Values estimated by a neural network for real and hypothetical materials (not first-principles results)

Formula  Theory  Electron barrier height [eV]
interface between Rh(001) and SnO2(100)  ML-r2SCAN+rVV10 with HSE06 band edges  0.13
Ni(111) on YAlO3(001) (orthorhombic perovskite structure)  ML-r2SCAN+rVV10 with HSE06 band edges  3.55
interface between Cu(111) and CeO2(111)  ML-r2SCAN+rVV10 with HSE06 band edges  0.80
interface between Re(0001) and BeO(10−10)  ML-r2SCAN+rVV10 with HSE06 band edges  5.35
interface between Sb(0001) and Hf-ended SrHfO3(010)  ML-r2SCAN+rVV10 with HSE06 band edges  3.36
Hf(0001) on Ta3N5(011) (pseudobrookite structure)  ML-r2SCAN+rVV10 with HSE06 band edges  0.13
interface between Pt(001) and PbF2(111)  ML-r2SCAN+rVV10 with HSE06 band edges  3.21
CoAl(110) on Sr-ended SrHfO3(101) (orthorhombic perovskite structure)  ML-r2SCAN+rVV10 with HSE06 band edges  2.28
AgMg(110) on NaTaO3(001) (orthorhombic perovskite structure)  ML-r2SCAN+rVV10 with HSE06 band edges  0.00
interface between Nb(110) and LiTaO3(10−10)  ML-r2SCAN+rVV10 with HSE06 band edges  0.84
Cu(001) on Y2SiO5(−111) (X2 oxyorthosilicate structure)  ML-r2SCAN+rVV10 with HSE06 band edges  2.86
interface between Pd(111) and MgSiN2(010)  ML-r2SCAN+rVV10 with HSE06 band edges  3.35